NaVGe2 (C2/m), (20-3) surface by ML-r2SCAN => workfunction 3.5 eV